Machine-learning estimates, not calculations

Formula; Space group; System; Method; Remark; Result
Hf1 O4 Si1; I4_1/amd, tetragonal; (C_Si–Sc_Hf) defect complex; ML-predicted HSE06 hybrid DFT; shallow levels aren't counted; (2+/+) thermodynamic transition level below the conduction band edge 7.18 eV
4H-SiC; -; pair made of substitutional vanadium on the C site and a native C interstitial; ML-estimated HSE06 hybrid DFT; shallow levels aren't counted; (0/-) thermodynamic transition level above the valence band edge 2.19 eV
wurtzite GaN; -; (Ag_Ga–C_Ga) defect complex; ML-HSE06 hybrid DFT; shallow levels aren't counted; (0/-) thermodynamic transition level below the conduction band edge 1.75 eV
ordered Hf0.5Zr0.5O2; Pc, monoclinic; (Ga_Hf–Zn_Hf) defect complex, modeled as an ordered alloy; ML-estimated HSE06 hybrid DFT; -; E_bind for Ga_Hf^0 + Zn_Hf^+ -> (Ga_Hf-Zn_Hf)^+ (positive = bound) 0.98 eV
α-quartz SiO2; -; (N_O–Be_i) defect complex; estimated HSE06 hybrid DFT; shallow levels aren't counted; (2+/+) thermodynamic transition level above the valence band edge 0.32 eV
Al1 La1 O3; R-3c, rhombohedral; migration of the In interstitial, rhombohedral, charge state +1; surrogate r2SCAN meta-GGA; -; migration barrier 1.12 eV
α-Al2O3; R-3c, rhombohedral; (Si_Al–Si_Al) defect complex; surrogate HSE06 hybrid DFT; -; E_bind for Si_Al^- + Si_Al^+ -> (Si_Al-Si_Al)^0 (positive = bound) 1.1 eV
o-HfO2; Pca2_1, orthorhombic; (N_O–Te_O) defect complex; ML-HSE06 hybrid DFT; shallow levels aren't counted; (-/3-) thermodynamic transition level below the conduction band edge 0.3 eV
β-Ga2O3; C2/m; C on O's site next to a vacancy of Ga; surrogate HSE06 hybrid DFT; -; E_bind for EF at midgap (positive = bound) 6.86 eV
wurtzite ZnO; P6_3mc, hexagonal; (N_O–Sn_Zn) defect complex; ML-HSE06 hybrid DFT; -; E_bind for neutral defects (positive = bound) 2.73 eV
As1 Ga1; F-43m, cubic; Ba–vacancy pair moving on the Ga sublattice, zinc-blende, charge state -4; ML-r2SCAN meta-GGA; -; migration barrier 2.48 eV
Al5 O12 Y3; Ia-3d, cubic; migration of the Sn interstitial, garnet, charge state 0; estimated r2SCAN meta-GGA; -; migration barrier 0.7 eV
Te1 Zn1; F-43m, cubic; Ti–vacancy pair moving on the Zn sublattice, zinc-blende, charge state 0; ML-estimated r2SCAN meta-GGA; -; migration barrier 1.52 eV
cubic ZnS; -; (Nb_Zn–Cl_i) defect complex; ML-HSE06 hybrid DFT; shallow levels aren't counted; (2+/+) thermodynamic transition level above the valence band edge 0.53 eV
h-BN; P6_3/mmc, hexagonal; (Cd_B–Hf_B) defect complex; ML-HSE06 hybrid DFT; -; E_bind for Cd_B^- + Hf_B^- -> (Cd_B-Hf_B)^2- (positive = bound) 0.16 eV
F1 O1 Y1; R-3m, rhombohedral; migration of the Bi interstitial, rhombohedral, charge state +5; ML-r2SCAN meta-GGA; -; migration barrier 2.87 eV
monoclinic ZrO2; -; pair made of substitutional Si on the Zr site and a vanadium interstitial; estimated HSE06 hybrid DFT; -; E_bind for neutral defects (positive = bound) 1.18 eV
Ga1 P1; F-43m, cubic; O–vacancy pair moving on the P sublattice, zinc-blende, charge state -2; ML-r2SCAN meta-GGA; -; migration barrier 2.81 eV
zinc-blende Si0.5Ge0.5; -; (Co_i–F_i) defect complex, modeled as an ordered alloy; ML-HSE06 hybrid DFT; -; E_bind for Co_i^+ + F_i^+ -> (Co_i-F_i)^2+ (positive = bound) -0.01 eV
cubic Sc2O3; Ia-3, cubic; (C_Sc–N_O) defect complex; ML-HSE06 hybrid DFT; shallow levels aren't counted; (0/2-) thermodynamic transition level above the valence band edge 4.44 eV
alpha-BeO; -; (La_Be–V_Be) defect complex; surrogate HSE06 hybrid DFT; -; E_bind for neutral defects (positive = bound) 8.78 eV
β-Si3N4; P6_3/m, hexagonal; (In_Si–Ti_Si) defect complex; estimated HSE06 hybrid DFT; -; E_bind for EF at the CBM (positive = bound) -0.99 eV
rutile (TiO2); -; pair made of the O vacancy and a vanadium interstitial; ML-estimated HSE06 hybrid DFT; -; E_bind for neutral defects (positive = bound) 0.62 eV
antiferrodistortive SrTiO3; -; (C_i–Fe_i) defect complex; estimated HSE06 hybrid DFT; shallow levels aren't counted; (3+/2+) thermodynamic transition level below the conduction band edge 1.15 eV
InGaZnO4; P2/m; Be on In's site next to Ti on Ga's site, an ordered alloy; ML-estimated HSE06 hybrid DFT; -; E_bind for Be_In^- + Ti_Ga^+ -> (Be_In-Ti_Ga)^0 (positive = bound) 0.46 eV
tungstenite (WS2); P6_3/mmc, hexagonal; (Sr_W–Ti_W) defect complex; ML-HSE06 hybrid DFT; -; E_bind for neutral defects (positive = bound) 1.01 eV
La2 O3; P-3m1, trigonal; migration of the Br interstitial, hexagonal, charge state +1; ML-estimated HSE06 hybrid DFT; -; migration barrier 1.19 eV
Si; Fd-3m, cubic; migration of the Mn interstitial, diamond-cubic, charge state +2; estimated r2SCAN meta-GGA; -; migration barrier 0.85 eV
2H-WSe2; P6_3/mmc, hexagonal; (Fe_W–Nb_W) defect complex; ML-predicted HSE06 hybrid DFT; -; E_bind for EF at the CBM (positive = bound) -0.84 eV
zinc-blende ZnSe; F-43m; As on Zn's site next to Ca on Zn's site; ML-predicted HSE06 hybrid DFT; shallow levels aren't counted; (0/-) thermodynamic transition level above the valence band edge 1.73 eV
zinc-blende CdTe; F-43m; As on Te's site next to Sr on Cd's site; estimated HSE06 hybrid DFT; -; E_bind for As_Te^+ + Sr_Cd^0 -> (As_Te-Sr_Cd)^+ (positive = bound) 0.38 eV
bixbyite In2O3; -; (O_In–Si_In) defect complex; ML-estimated HSE06 hybrid DFT; shallow levels aren't counted; (2+/+) thermodynamic transition level above the valence band edge 1.92 eV